Machine-learning estimates for real and hypothetical materials.

Nb7Pt6B8 [Pm] was studied in ML-r2SCAN meta-GGA, where its estimated band gap Eg equals 0.0 eV.
Within ML-r2SCAN meta-GGA, neutral V_O in Pd2AsO6 [P4_2/mnm] (O-rich) is found to have a formation energy E_f of 1.3 eV.
InZn2Sb [Pmmn] was studied in ML-r²SCAN+rVV10, where its bulk modulus B0 equals 56 GPa.
Within ML-r²SCAN+rVV10, an isolated Sb impurity in Bi [R-3m] is found to have a dissolution energy from the elemental solute of 0.1 eV.